Rough figures, taken from calculations and perturbed at random.

Within approximate DFT-r2SCAN, the energy relative to the main interface site (in place of P, in the second atomic layer of In0.5Ga0.5P) for N_As or N_P at the In₀.₅Ga₀.₅P/GaAs(001) interface (1.56×10¹⁴ per cm²) comes to 0.0 eV.
Evaluating the transition level above valence band (+2/0) for a F–F defect pair (FO–FO) in bromellite (beryllium oxide) with approximate DFT-r2SCAN gives about 5.9 eV.
At the approximate HSE06+SOC level, the hole barrier from the first layer into the second for In₀.₃₇₅Al₀.₆₂₅As₀.₆₂₅P₀.₃₇₅/Al₀.₈₁₂₅Ga₀.₁₈₇₅As on Al₀.₈₁₂₅Ga₀.₁₈₇₅As(110) is about 0.14 eV.
For O incorporated on the N sublattice at the AlN-on-GaN(0001) interface (2.85×10¹⁴ per cm²), the segregation energy (from the interior of AlN) expected from approximate DFT-HSE06 is about -0.4 eV.
In this work, the valence offset (film less substrate) for tetragonal Ba₂ZrO₄(001) deposited on cubic CdTe(100) at the approximate r²SCAN+rVV10 with HSE06 band edges level is about -1.8 eV.
